Q: What does an ML model of the study of adsorption in HSE06+D4 (starting from r2SCAN's structures) give for the (010) facet of YAlTeS₂ (Cmc2₁, #36)?
A: The adsorption energy of CO by HSE06+D4 is -0.2 eV.

Q: What does ML-r²SCAN give for Cs₃Bi₂Rh₃Au₃ (C2, #5)?
A: The phonon-limited resistivity at 300 K is 91 μΩ cm.

Task: estimate the ML-r²SCAN result for BaTi₄In₅ (P4/mmm, #123).
Answer: plasma frequency 2.5 eV

Q: What does ML-r2SCAN+rVV10 give for P4/nmm BiOI(001) on P4/nmm CaHI(001) (remark: this method failed a lab check)?
A: The work of separation is 0.2 J/m².

Task: estimate the ML-r²SCAN result for the LaSi₂/InGaAs₂ (001) interface.
Answer: interface energy -0.4 J/m²

Task: estimate the ML-r²SCAN result for NbCrCu₃IrO₈ (P4₂nm, #102).
Answer: formation energy -1.5 eV/atom

Q: What does ML-DD-RSH-CAM give for a N substitutional on Cd (N_Cd) in ordered CdTe₀.₂₅Se₀.₇₅ (R3m, #160) (remark: further charges may be stable)?
A: The transition level above valence band (0/-1) is 0.7 eV.

Task: estimate the ML-r²SCAN result for Al2SiO4(OH)2 (C2/c).
Answer: hole mass 4 m_e